{"formula": "CrSb (10-10) on a Pd4S (001) substrate", "xc": "ML-r²SCAN+rVV10", "remark": "this method failed a lab check", "separation work [J/m2]": 2.92}
{"formula": "Ca–As–Te–Se glass (17 at.% Ca, 40 at.% As, 19 at.% Te and 24 at.% Se)", "xc": "ML-r²SCAN+rVV10", "remark": "a learned potential made the glass", "formation energy per atom (E_form) [eV atom⁻¹]": -0.36}
{"formula": "PbSc2S4", "sg": "C2", "case": "interstitial Pb, in the growth that favours it most", "xc": "ML-r²SCAN with HSE06 band edges", "remark": "further charges may be stable", "defect formation energy with E_F halfway between the VBM and CBM [eV]": 1.60}
{"formula": "Ca2SnGe", "sg": "P21/m", "case": "(001) surface", "xc": "ML-DFT-r2SCAN", "E_vac − E_F [eV]": 2.34}
{"formula": "single-layer SnSe2 in contact with Ta2Se", "xc": "ML-r²SCAN+rVV10 with HSE06 band edges", "remark": "this method failed a lab check", "n-type barrier height [eV]": 0.13}
{"formula": "Cd3(SO4)2(SeO4)", "sg": "I41/amd, no. 141", "case": "(116) face", "xc": "ML-DFT-r2SCAN", "IP [eV]": 7.86}
{"formula": "C9H15N3O6S", "sg": "P-1, no. 2", "xc": "ML-r²SCAN+rVV10", "predicted electronic band gap [eV]": 3.14}
{"formula": "CsRbPbCl4", "sg": "P-1, no. 2", "xc": "ML-r²SCAN+rVV10", "average electron effective mass [mₑ]": 0.91}